Learned estimates of DFT results for materials that may not exist (not calculations):

1. HgxZn1−xS (x = 0.5)–Zn0.0625Mg0.9375Se0.9375Te0.0625 heterointerface on a (001) GaAs substrate: ML-HSE06 + spin-orbit coupling (remark: this method failed a lab check) ΔE_v (Hg0.5Zn0.5S relative to Zn0.0625Mg0.9375Se0.9375Te0.0625) 0.08 eV
2. ZnxCd1−xTe (x = 0.0625)–HgxMg1−xTe (x = 0.3125) heterointerface on a (110) MgSe0.1875Te0.8125 substrate: ML-HSE06 + spin-orbit coupling (remark: this method failed a lab check) ΔE_v (Zn0.0625Cd0.9375Te relative to Hg0.3125Mg0.6875Te) 0.32 eV
3. InAs0.1875P0.6875Sb0.125–InSb heterointerface on a (001) InAs substrate: ML-HSE06 + spin-orbit coupling (remark: this method failed a lab check) ΔE_v (InAs0.1875P0.6875Sb0.125 relative to InSb) -0.94 eV
4. AlSb–CdxMg1−xSe (x = 0.8125) heterointerface on a (110) GaSb substrate: ML-HSE06 + spin-orbit coupling (remark: this method failed a lab check) ΔE_v (AlSb relative to Cd0.8125Mg0.1875Se) 1.43 eV
5. InAs1−xPx (x = 0.625)–In0.9375Ga0.0625As0.125P0.875 heterointerface on a (001) In0.5625Ga0.4375As substrate: ML-HSE06 + spin-orbit coupling (remark: this method failed a lab check) ΔE_v (InAs0.375P0.625 relative to In0.9375Ga0.0625As0.125P0.875) 0.16 eV
6. In0.8125Ga0.1875As/In0.125Al0.75Ga0.125As0.125Sb0.875 on In0.625Al0.375As(001): ML-HSE06 + spin-orbit coupling (remark: this method failed a lab check) ΔE_v (In0.8125Ga0.1875As relative to In0.125Al0.75Ga0.125As0.125Sb0.875) -0.40 eV
7. AlAs–Sn heterointerface on a (001) GaAs substrate: ML-HSE06 + spin-orbit coupling (remark: this method failed a lab check) ΔE_v (AlAs relative to Sn) -1.35 eV
8. GaAs1−xSbx (x = 0.625)–AlxGa1−xSb (x = 0.375) heterointerface on a (110) Ge substrate: ML-HSE06 + spin-orbit coupling (remark: this method failed a lab check) ΔE_v (GaAs0.375Sb0.625 relative to Al0.375Ga0.625Sb) -0.18 eV
9. InxAl1−xAs (x = 0.5)–GaAs1−xSbx (x = 0.375) heterointerface on a (001) GaAs substrate: ML-HSE06 + spin-orbit coupling (remark: this method failed a lab check) ΔE_v (In0.5Al0.5As relative to GaAs0.625Sb0.375) -0.67 eV
10. In0.125Al0.875N/Cd0.1875Zn0.8125O on GaN(0001): ML-HSE06 + spin-orbit coupling (remark: this method failed a lab check) ΔE_v (In0.125Al0.875N relative to Cd0.1875Zn0.8125O) -0.60 eV
11. In0.25Ga0.75As0.1875Sb0.8125/In0.25Al0.625Ga0.125Sb on InAs(001): ML-HSE06 + spin-orbit coupling (remark: this method failed a lab check) ΔE_v (In0.25Ga0.75As0.1875Sb0.8125 relative to In0.25Al0.625Ga0.125Sb) 0.13 eV
12. InxAl1−xP (x = 0.0625)–Si1−xGex (x = 0.75) heterointerface on a (001) Si substrate: ML-HSE06 + spin-orbit coupling (remark: this method failed a lab check) ΔE_v (In0.0625Al0.9375P relative to Si0.25Ge0.75) -1.47 eV
13. Al0.75Ga0.25As0.375P0.4375Sb0.1875/Hg0.3125Zn0.6875S on Ge(110): ML-HSE06 + spin-orbit coupling (remark: this method failed a lab check) ΔE_v (Al0.75Ga0.25As0.375P0.4375Sb0.1875 relative to Hg0.3125Zn0.6875S) 0.98 eV
14. InxGa1−xSb (x = 0.1875)–Cd0.375Mg0.625S0.875Te0.125 heterointerface on a (001) InAs substrate: ML-HSE06 + spin-orbit coupling (remark: this method failed a lab check) ΔE_v (In0.1875Ga0.8125Sb relative to Cd0.375Mg0.625S0.875Te0.125) 1.87 eV
15. In0.25Ga0.75As0.6875Sb0.3125–MgSe1−xTex (x = 0.375) heterointerface on a (001) GaSb substrate: ML-HSE06 + spin-orbit coupling (remark: this method failed a lab check) ΔE_v (In0.25Ga0.75As0.6875Sb0.3125 relative to MgSe0.625Te0.375) 1.46 eV
16. Si1−xGex (x = 0.25)–Si1−xGex (x = 0.375) heterointerface on a (110) Si0.5Ge0.5 substrate: ML-HSE06 + spin-orbit coupling (remark: this method failed a lab check) ΔE_v (Si0.75Ge0.25 relative to Si0.625Ge0.375) -0.07 eV
17. InAs–In0.375Al0.625As0.75Sb0.25 heterointerface on a (110) GaAs substrate: ML-HSE06 + spin-orbit coupling (remark: this method failed a lab check) ΔE_v (InAs relative to In0.375Al0.625As0.75Sb0.25) 0.10 eV
18. Si0.34375Ge0.65625/In0.375Al0.125Ga0.5As0.9375Sb0.0625 on Si0.03Ge0.97(001): ML-HSE06 + spin-orbit coupling (remark: this method failed a lab check) ΔE_v (Si0.34375Ge0.65625 relative to In0.375Al0.125Ga0.5As0.9375Sb0.0625) 0.14 eV
19. Al0.875Ga0.125As0.625Sb0.375–In0.1875Ga0.8125As0.1875Sb0.8125 heterointerface on a (001) InP substrate: ML-HSE06 + spin-orbit coupling (remark: this method failed a lab check) ΔE_v (Al0.875Ga0.125As0.625Sb0.375 relative to In0.1875Ga0.8125As0.1875Sb0.8125) -0.84 eV
20. In0.6875Ga0.3125As/In0.25Al0.75As0.375Sb0.625 on InAs0.25P0.75(001): ML-HSE06 + spin-orbit coupling (remark: this method failed a lab check) ΔE_v (In0.6875Ga0.3125As relative to In0.25Al0.75As0.375Sb0.625) -0.26 eV
21. GaSb–InxAl1−xSb (x = 0.5625) heterointerface on a (001) InAs substrate: ML-HSE06 + spin-orbit coupling (remark: this method failed a lab check) ΔE_v (GaSb relative to In0.5625Al0.4375Sb) 0.02 eV
22. InN–AlxGa1−xN (x = 0.875) heterointerface on a (10−10) In0.3125Al0.25Ga0.4375N substrate: ML-HSE06 + spin-orbit coupling (remark: this method failed a lab check) ΔE_v (InN relative to Al0.875Ga0.125N) 1.09 eV
23. InxAl1−xP (x = 0.6875)–GaAs heterointerface on a (110) GaAs substrate: ML-HSE06 + spin-orbit coupling (remark: this method failed a lab check) ΔE_v (In0.6875Al0.3125P relative to GaAs) -0.51 eV
24. MgxZn1−xO (x = 0.125)–AlN heterointerface on a (0001) AlN substrate: ML-HSE06 + spin-orbit coupling (remark: this method failed a lab check) ΔE_v (Mg0.125Zn0.875O relative to AlN) 0.80 eV
25. AlxGa1−xAs (x = 0.5)–Al0.875Ga0.125As0.5625P0.4375 heterointerface on a (001) Al0.625Ga0.375P substrate: ML-HSE06 + spin-orbit coupling (remark: this method failed a lab check) ΔE_v (Al0.5Ga0.5As relative to Al0.875Ga0.125As0.5625P0.4375) 0.52 eV
26. Si1−xGex (x = 0.90625)–Si1−xSnx (x = 0.125) heterointerface on a (001) GaAs substrate: ML-HSE06 + spin-orbit coupling (remark: this method failed a lab check) ΔE_v (Si0.09375Ge0.90625 relative to Si0.875Sn0.125) 0.37 eV
27. In0.4375Al0.5625As/Al0.0625Ga0.9375As0.5625Sb0.4375 on InP(001): ML-HSE06 + spin-orbit coupling (remark: this method failed a lab check) ΔE_v (In0.4375Al0.5625As relative to Al0.0625Ga0.9375As0.5625Sb0.4375) -0.65 eV
28. In0.25Ga0.75Sb/In0.1875Al0.75Ga0.0625As0.6875Sb0.3125 on In0.875Ga0.125As0.8125P0.1875(001): ML-HSE06 + spin-orbit coupling (remark: this method failed a lab check) ΔE_v (In0.25Ga0.75Sb relative to In0.1875Al0.75Ga0.0625As0.6875Sb0.3125) 0.84 eV
29. Cd0.25Mg0.75S0.625Se0.375–In0.375Al0.625As0.8125P0.1875 heterointerface on a (110) GaSb substrate: ML-HSE06 + spin-orbit coupling (remark: this method failed a lab check) ΔE_v (Cd0.25Mg0.75S0.625Se0.375 relative to In0.375Al0.625As0.8125P0.1875) -1.50 eV
30. CdxMg1−xSe (x = 0.4375)–InxAl1−xP (x = 0.375) heterointerface on a (001) In0.375Al0.625Sb substrate: ML-HSE06 + spin-orbit coupling (remark: this method failed a lab check) ΔE_v (Cd0.4375Mg0.5625Se relative to In0.375Al0.625P) -0.89 eV
31. In0.875Ga0.125As0.8125P0.1875–Al0.875Ga0.125As0.75Sb0.25 heterointerface on a (001) InP substrate: ML-HSE06 + spin-orbit coupling (remark: this method failed a lab check) ΔE_v (In0.875Ga0.125As0.8125P0.1875 relative to Al0.875Ga0.125As0.75Sb0.25) 0.11 eV
32. ZnxMg1−xSe (x = 0.5)–Cd0.6875Mg0.3125S0.875Se0.125 heterointerface on a (001) InSb substrate: ML-HSE06 + spin-orbit coupling (remark: this method failed a lab check) ΔE_v (Zn0.5Mg0.5Se relative to Cd0.6875Mg0.3125S0.875Se0.125) 0.25 eV